The ML-estimated coefficient of thermal expansion of Ti₂AlC₀.₁₅N₀.₈₅ is 6.5 10⁻⁶/K.
The ML-estimated thermal expansion coefficient characteristic of Ca₃I₂O₂ is 21.1 10⁻⁶ K⁻¹.
The room-temperature ML-estimated linear thermal expansion coefficient for FeCeNiCr is approximately 12.9 10⁻⁶ K⁻¹.